Learned estimates of DFT results for materials that may not exist (not simulated directly):

germanium(II) sulfide in Cmc2_1 by ML-r²SCAN and r²SCAN+rVV10 -> index of refraction (n) 3.17
Ca7Zr(BO3)6 in R-3 by ML-r²SCAN and HSE06 -> index of refraction (n) 1.69
Mg2La2Si4O13 in C2/c by ML-r²SCAN and HSE06 -> index of refraction (n) 1.72
Cs3RbK2F6 in C2/m by ML-DFT (r2SCAN) -> index of refraction (n) 1.468
RbTbP4O12 in P2_1 by ML-DFT (r2SCAN) -> index of refraction (n) 1.607
LiNb5O8 in P222 by ML-DFT (r2SCAN) -> index of refraction (n) 3.34
SrLaCr2O6 in Pmn21 by ML-hybrid DFT (HSE06) -> index of refraction (n) 2.54
Ca2Ge3O8 in C2/m by ML-r²SCANh, of the electrons alone, at long wavelengths -> index of refraction (n) 1.81
Zn2CoTa2O8 in C2/c by ML-hybrid DFT (HSE06) -> index of refraction (n) 2.05
ZnGaFeTe2Se2 in P1 by ML-hybrid DFT (HSE06) -> index of refraction (n) 2.86
Sr2Be3Sc2SiO10 in R3m by ML-DFT (r2SCAN) -> index of refraction (n) 1.85
LaAuO2 in P6_3/mmc by ML-HSE06, of the electrons alone, at long wavelengths -> index of refraction (n) 2.09